Estimated by a model fitted to DFT

surrogate HSE06 hybrid DFT predicts that N on Si's site next to interstitial O in 4H-SiC (P63mc) has a pair binding energy (positive = bound) for N_Si^{-1} + O_i^{0} → (N_Si–O_i)^{-1} of 2.45 eV. ML-estimated HSE06 hybrid DFT gives the Co–F complex (Co_i–F_N) in wurtzite GaN a pair binding energy (positive = bound) for neutral defects of 0.84 eV.